CsTlHg2Se4 [Pnnm]; ML-r2SCAN+rVV10; m*_DOS,h 2.19 m0
Zn12Co [Im-3, #204]; ML-r2SCAN; transport spin polarization P_t 44 %
CrLa2Si2 [P4/mbm, #127]; ML-r2SCAN; C11 125 GPa
Cr4AuSc [I-4m2, #119]; ML-r2SCAN; rms band velocity at the Fermi level 2.31 ×10⁵ m/s
NpAg7O6 [R3, #146]; ML-r2SCAN; density of states effective mass for electrons 2.38 m0
Ge32Se31S [Im-3m, #229], point defect Ge_{S}; ML-r2SCAN+rVV10 with HSE06 band edges (remark: further charges may be stable); charge-state transition level (+/0) under the CBM 0.60 eV
Co6Au2In [C2/m]; ML-r2SCAN; interband ε_2 at 1 eV 40.0
Al6Mo3Si4 [P63/mmc, #194]; ML-r2SCAN; CIE 1976 lightness 74.4